* LiPO3 [P63], at 300 K: ML-r²SCAN median velocity of the phonons responsible for heat conduction 3.31 km s⁻¹